Properties predicted by machine learning for materials that may not exist (not simulated directly).

compound  symmetry  case  functional  remark  result
Au(111) (Fm-3m) deposited on GaBO3(10-14) (R-3c)  -  -  ML-r²SCAN+rVV10 with HSE06 band edges  this method failed a lab check  electron barrier 2.21 eV
rhombohedral O8Sr3Ta2  R-3m  (10-11)-oriented surface  ML-r2SCAN  -  ionization energy 4.89 eV
orthorhombic CGeNb3  Cmcm  (010)-oriented surface  ML-r2SCAN  -  work function 4.60 eV
Rb2In4Se7  P31c  -  ML-r²SCAN+rVV10  -  hole mass 1.40 m_e
Al0.875Ga0.125As0.0625P0.9375/GaAs on Ge(110)  -  -  ML-HSE06 + spin-orbit coupling  this method failed a lab check  electron barrier from the first layer into the second 0.12 eV
orthorhombic strontium zirconium oxide (SrZrO3)  Pnma  (010)-oriented surface  ML-r2SCAN  -  adsorption energy of Cl by r2SCAN -0.51 eV
Ba0.5Sr0.5Zr0.5Ti0.5O3/KTa0.5Nb0.5O3 heterostructure, (001) orientation, at the in-plane lattice constant of LaScO3  -  -  an ML model of a dielectric-dependent hybrid + spin-orbit coupling  this method failed a lab check  electron barrier from the first layer into the second -0.94 eV
Al(110) (Fm-3m)/Sb2Se3(100) (Pnma) interface  -  -  ML-r²SCAN+rVV10  this method failed a lab check  work of separation 0.70 J/m²
amorphous Al66K34 oxide  -  -  ML-r²SCAN+rVV10  a learned potential made the glass  density 2.57 g/cm³
cubic GeNaS3Y3  I4132  -  ML-HSE06  -  electronic permittivity 9.7
Pd(111)–N-ended TaN(0001) (tungsten carbide structure) interface  -  -  ML-r²SCAN+rVV10  this method failed a lab check  work of separation 2.79 J/m²
Ba2ZrO4(001) (I4/mmm)/HfO2(110) (Fm-3m)  -  -  ML-r²SCAN+rVV10 with HSE06 band edges  -  valence offset (film less substrate) -0.33 eV
cubic elemental iron (Fe)  I-43m  dilute Sc impurity  ML-r2SCAN  -  heat of solution from its element 0.39 eV
tetragonal CeGeTi  P4/nmm  (111)-oriented surface  ML-r2SCAN  -  surface energy 1.29 J/m²
CaMgSnO4  P21/c  (11-3) surface  ML-r2SCAN  -  ionization energy 5.56 eV
tetragonal Ga4N4Ti  I4/m  single Ga ↔ Ti site swap, charge: 0  ML-r2SCAN  -  energy to exchange two nearby atoms 1.22 eV